At the ML-r2SCAN+U level, magnesium manganese nickel fluoride (MgMnNiF<sub>6</sub>) (#114) shows a formation energy of -3.04 eV/atom.
According to ML-r2SCAN+rVV10, the interface between Pd(111) and Ti-terminated orthorhombic perovskite-structured CaTiO<sub>3</sub>(010) (remark: this method failed a lab check) has a work of separation of 1.37 J/m².
At the ML-r2SCAN+rVV10 level, Sr(HSO<sub>3</sub>)<sub>2</sub> (#2) (remark: without LO-TO splitting) shows a highest zone-center phonon of 3262 cm-1.
At the ML-r2SCAN with HSE06 band edges level, VB<sub>2</sub>/ZnO(0001) (remark: this method failed a lab check) shows an electron barrier of -0.43 eV.